Estimated by a model fitted to DFT

At the estimated HSE06 level, In on Zr's site next to Ti on Zr's site in monoclinic ZrO2 [P21/c] shows a complex binding energy (positive if bound) for neutral defects of 0.22 eV.
At the surrogate HSE06 level, Cu on Ga's site next to Sr on Ga's site in β-Ga2O3 [C2/m] shows a complex binding energy (positive if bound) for Cu_Ga⁻ + Sr_Ga⁻ ⇌ (Cu_Ga–Sr_Ga)²⁻ of -0.08 eV.
At the ML-estimated HSE06 level, a pair made of an O vacancy and substitutional Re on the Hf site in ferroelectric orthorhombic hafnium oxide (remark: shallow levels aren't counted) shows a transition level ε(2-/3-) measured from the VBM of 5.06 eV.
At the estimated HSE06 level, a pair made of interstitial Cu and antisite C on the Si sublattice in 4H-silicon carbide [P6₃mc] (remark: shallow levels aren't counted) shows a transition level ε(+/0) measured from the VBM of 1.96 eV.
According to estimated HSE06, a pair made of interstitial F and substitutional As on the O site in cuprite (cuprous oxide) has a complex binding energy (positive if bound) for As_O⁺ + Fᵢ⁰ ⇌ (As_O–Fᵢ)⁺ of 1.59 eV.
At the ML-HSE06 level, a pair made of interstitial Ni and interstitial Cr in carbon [Fd-3m] (remark: shallow levels aren't counted) shows a transition level ε(0/-) measured down from the CBM of 0.64 eV.
At the surrogate HSE06 level, a pair made of a native Si interstitial and substitutional P on the Si site in alpha-quartz silica shows a complex binding energy (positive if bound) for P_Si⁺ + Siᵢ⁻ ⇌ (P_Si–Siᵢ)⁰ of 2.81 eV.